Estimates for ideal, clean interfaces

{"compound": "MgF2 (100) (P4_2/mnm) covered by Cd (10-10) (P6_3/mmc)", "method": "estimated r2SCAN+rVV10", "remark": "this method failed a lab check: work of separation", "work of separation (WoS) [J/m^2]": 0.31}
{"compound": "F-43m AlAs(111)B on P4mm BaTiO3(100)", "method": "estimated r2SCAN+rVV10", "work of separation (WoS) [J/m^2]": 1.87}